formula & method & remark & predicted Tauc gap [eV] \\
\hline
a-Te–Al–Ta–Ti–O (19.1 at.% Te, 5.7 at.% Al, 4.7 at.% Ta, 4 at.% Ti and 66.5 at.% O) & ML-r²SCAN with HSE06's shift & a learned potential made the glass; this method failed a lab check & 3.78 \\